VAsO4F in P2/c by ML-r2SCAN+U and HSE06 => εs 12
indium(101) coating on Ta-terminated Ta2AlC(0001) by ML-r2SCAN+rVV10 (remark: this method failed a lab check) => interfacial work of separation 3.2 J/m²
KNiH9C2O10 in P-1 by ML-r2SCAN+U and HSE06 => ion-clamped dielectric constant 2.3
lanthanum copper sulfide LaCuS2 in P21/c, N(S) center by ML-r2SCAN with HSE06 band edges (remark: further charges may be stable) => (+1/0) CTL above the VBM 0.1 eV
AgInSiS4 in I-4, V(Ag) center by ML-HSE (remark: further charges may be stable) => (0/−1) CTL above the VBM 0.3 eV
Sc2PtAl3 intermetallic in R-3m by ML-r²SCAN => bulk modulus B0 120 GPa
lanthanum lutetium oxide/strontium stannate heterostructure on a (001) KNbO3 substrate by an ML model of a dielectric-dependent hybrid with spin–orbit coupling (remark: this method failed a lab check) => valence band offset Ev(LaLuO3) − Ev(SrSnO3) 1.2 eV
rhodium bismuth vanadium oxide RhBiV2O8 in I-4 by ML-r²SCAN => E_form -1.9 eV per atom